Surrogate-model predictions

wurtzite AlN [P63mc], As on N's site next to a vacancy of Al by surrogate HSE -> pairing energy for As_N⁺ + v_Al⁺ ⇌ (As_N–v_Al)²⁺ (positive means attraction) 5.84 eV
zinc-blende SiGe, complex of a Sb dopant on a Si site and Ni in an interstitial position, long-range-ordered alloy by ML-estimated HSE -> pairing energy for Sb_Si⁺ + Niᵢ⁰ ⇌ (Sb_Si–Niᵢ)⁺ (positive means attraction) 0 eV
cubic cadmium telluride, complex of a F dopant on a Te site and Cr in an interstitial position by estimated HSE -> pairing energy for F_Te⁺ + Crᵢ²⁺ ⇌ (F_Te–Crᵢ)³⁺ (positive means attraction) -0.26 eV
zinc-blende indium phosphide, complex of a Lu dopant on an In site and a N dopant on a P site by ML-HSE -> pairing energy for Lu_In⁰ + N_P⁰ ⇌ (Lu_In–N_P)⁰ (positive means attraction) 0.32 eV
low quartz (silica), complex of an Ag dopant on a Si site and a C dopant on an O site by ML-estimated HSE -> pairing energy for Ag_Si²⁻ + C_O⁰ ⇌ (Ag_Si–C_O)²⁻ (positive means attraction) 2.48 eV
monoclinic ZrO2 [P21/c], Y on Zr's site next to interstitial Cr by surrogate HSE -> pairing energy for Y_Zr⁻ + Crᵢ⁻ ⇌ (Y_Zr–Crᵢ)²⁻ (positive means attraction) 0.02 eV
Si2N2O [Cmc21], C on O's site next to La on Si's site by ML-HSE -> pairing energy for C_O⁰ + La_Si⁻ ⇌ (C_O–La_Si)⁻ (positive means attraction) 0.16 eV
beta-gallium oxide, complex of a C dopant on an O site and a missing Ga atom by surrogate HSE -> pairing energy for C_O⁴⁺ + v_Ga⁺ ⇌ (C_O–v_Ga)⁵⁺ (positive means attraction) 6.91 eV
IGZO (InGaZnO₄) [P2/m], complex of a Ta dopant on an In site and a missing In atom, long-range-ordered alloy by ML-HSE -> pairing energy for Ta_In²⁺ + v_In²⁻ ⇌ (Ta_In–v_In)⁰ (positive means attraction) 2.05 eV
rutile TiO2 [P42/mnm], interstitial C next to interstitial Mn by estimated HSE -> pairing energy for Cᵢ⁴⁺ + Mnᵢ⁴⁺ ⇌ (Cᵢ–Mnᵢ)⁸⁺ (positive means attraction) -0.75 eV
bixbyite indium oxide [Ia3̄], complex of a Ti dopant on an In site and a Ti dopant on an In site by estimated HSE -> pairing energy for Ti_In⁺ + Ti_In⁺ ⇌ (Ti_In–Ti_In)²⁺ (positive means attraction) -0.25 eV
tetragonal tin monoxide, complex of a Si dopant on a Sn site and a missing O atom by ML-estimated HSE -> pairing energy for EF at midgap (positive means attraction) 0.22 eV
alpha-alumina [R3̄c], complex of a Fe dopant on an Al site and a native O interstitial by estimated HSE -> pairing energy for Fe_Al²⁻ + Oᵢ²⁻ ⇌ (Fe_Al–Oᵢ)⁴⁻ (positive means attraction) -0.55 eV
4H-SiC [P63mc], In on C's site next to interstitial Si by ML-HSE -> pairing energy for In_C⁻ + Siᵢ⁰ ⇌ (In_C–Siᵢ)⁻ (positive means attraction) 0.82 eV
baddeleyite-type hafnium oxide, complex of a missing O atom and Mn in an interstitial position by estimated HSE -> pairing energy for v_O⁰ + Mnᵢ⁰ ⇌ (v_O–Mnᵢ)⁰ (positive means attraction) 1.24 eV
hafnium silicate (HfSiO₄) [I4₁/amd], complex of a Lu dopant on a Hf site and a missing Si atom by ML-predicted HSE -> pairing energy for Lu_Hf⁻ + v_Si²⁺ ⇌ (Lu_Hf–v_Si)⁺ (positive means attraction) 1.12 eV
diamond-cubic germanium [Fd3̄m], complex of substitutional S and Cu in an interstitial position by surrogate HSE -> pairing energy for S_Ge⁰ + Cuᵢ⁺ ⇌ (S_Ge–Cuᵢ)⁺ (positive means attraction) 0.79 eV
C [Fd-3m], S on C's site next to interstitial Na by estimated HSE -> pairing energy for S_C⁺ + Naᵢ⁺ ⇌ (S_C–Naᵢ)²⁺ (positive means attraction) -0.73 eV
zinc-blende GaP [F-43m], Zn on Ga's site next to interstitial N by ML-HSE -> pairing energy for Zn_Ga⁻ + Nᵢ⁻ ⇌ (Zn_Ga–Nᵢ)²⁻ (positive means attraction) -0.37 eV
wurtzite BeO [P63mc], F on O's site next to La on Be's site by surrogate HSE -> pairing energy for F_O⁺ + La_Be⁺ ⇌ (F_O–La_Be)²⁺ (positive means attraction) -0.21 eV
wurtzite gallium nitride, complex of a Hf dopant on a Ga site and a P dopant on a N site by ML-estimated HSE -> pairing energy for neutral pair from neutral constituents (positive means attraction) -0.22 eV
HZO (HfZrO₄) [Pc], complex of a Na dopant on a Hf site and an Y dopant on a Hf site, long-range-ordered alloy by ML-predicted HSE -> pairing energy for Na_Hf⁻ + Y_Hf⁻ ⇌ (Na_Hf–Y_Hf)²⁻ (positive means attraction) 0.08 eV
α-quartz germanium dioxide, complex of a missing O atom and Li in an interstitial position by ML-estimated HSE -> pairing energy for EF at midgap (positive means attraction) 0 eV
diamond cubic Si [Fd-3m], Ni on Si's site next to interstitial Li by estimated HSE -> pairing energy for Ni_Si⁰ + Liᵢ⁺ ⇌ (Ni_Si–Liᵢ)⁺ (positive means attraction) 0.33 eV